To the reader: each result here is what a machine-learned model estimates the named functional would give, not a calculation or measurement. Some random noise has been added.

For a system consisting of P on Ge's site next to interstitial Pd in zinc-blende SiGe (F-43m, an ordered alloy), the estimated DFT-HSE06 pair binding energy (neutral defects, > 0 is attractive) is 1.1 eV.
The estimated DFT-r2SCAN segregation energy (energy change on moving the dopant from inside the semiconductor to its most stable interface site) for one Ni atom in an interstitial position sitting between the ScNiGa2 (relaxed from COD 1522446) film and the Si(001) surface (remark: an idealized interface) is -1.8 eV.
Note on a Mn interstitial paired with Si-site Sn in zincblende Si0.5Ge0.5 (alloy with ordered site occupancy): binding energy for neutral pair from neutral constituents (positive means attraction) with estimated DFT-HSE06 is 0.28 eV.
The entry for an overlayer of CoAl(110) on C54-type TiSi2(111) with 1/3 ML of F at the buried interface (remark: this method has passed no lab check, and failed one on pairs that react) records the estimated r²SCAN+rVV10 relaxed separation work (lower of the values for leaving the impurity on the film or on the substrate) as 1.9 J/m^2.
At the estimated r²SCAN+rVV10 level, the relaxed work of separation (cost per unit area of detaching the film, with the impurity on the more favourable face) for a film of TiAl(101) on AlF3(01-12) with an amount of Mg equivalent to 1/3 ML at the interface (remark: this method failed a lab check: a work of adhesion's change between two substrates) is 0.9 J/m^2.
Estimated binding energy (positive if they attract) (between neutral defects) for the Y<sub>Si</sub>–Pt<sub>i</sub> center in Si-I (estimated DFT-HSE06): about 2.4 eV.
Checked the estimated DFT-HSE06 complex binding energy (neutral defects, energy released on pairing) for a nearest-neighbor Re_Ga–V_Ga pair in wurtzite GaN and got 2.1 eV.
With estimated r²SCAN+rVV10, the work of separation (relaxed separated slabs minus the joined interface, per unit area, with the impurity on its preferred side) for the Ag(001)/rutile-type GeO2(100) interface with 0.90 ML of Cl (remark: this method failed a lab check: a work of adhesion's change between two substrates) is 0.47 J/m^2.
Estimated DFT-HSE06 predicts the pair binding energy for neutral defects (> 0 is attractive) for a silver–oxygen defect pair (Ag<sub>Si</sub>–O<sub>Si</sub>) in silicon to be about 2.18 eV.
Going by estimated DFT-HSE06, the pair stabilization energy (energy saved by combining two neutral defects into a neutral complex) for MoTe2 monolayer containing a single Zr atom replacing Te and the V_Mo defect as nearest neighbours should be 3.3 eV.
The estimated DFT-r2SCAN functional places the relaxed work of separation for Nb(110)/polar orthorhombic hafnia-type ZrO2(100) with N at a coverage of 0.80 ML between film and substrate (remark: not checked against measurements) at 1.9 J/m^2.
